Y2Ge [Pnma, #62] | ML-r²SCAN | bulk resistivity at room temperature: 125 μΩ-cm
PtP [Pnma, #62] | ML-r²SCAN | bulk resistivity at room temperature: 43.9 μΩ-cm
Hf5TiN5 [C2/m] | ML-r²SCAN | bulk resistivity at room temperature: 43.3 μΩ-cm
Zr6MgTe2 [P-62m, #189] | ML-r²SCAN | bulk resistivity at room temperature: 97 μΩ-cm
Eu2Ti2Cu2GeC3 [Cmmm, #65] | ML-r²SCAN | bulk resistivity at room temperature: 54 μΩ-cm
AgAsPt8 [R32, #155] | ML-r²SCAN | bulk resistivity at room temperature: 33.9 μΩ-cm
BaPd2In [Fm-3m, #225] | ML-r²SCAN | bulk resistivity at room temperature: 39.2 μΩ-cm
Tb8SnTe6Pb [Pm-3m, #221] | ML-r²SCAN | bulk resistivity at room temperature: 32.6 μΩ-cm
PrSn2Zr3 [P6/mmm] | ML-r²SCAN | bulk resistivity at room temperature: 43.2 μΩ-cm
Fe3Ir4Mg [P4/mmm, #123] | ML-GGA-PBEsol | bulk resistivity at room temperature: 11.0 μΩ-cm
WIn2 [P6_3/mmc, #194] | ML-r²SCAN | bulk resistivity at room temperature: 45.3 μΩ-cm
Y2GeSe [P6_3/mmc, #194] | ML-r²SCAN | bulk resistivity at room temperature: 48 μΩ-cm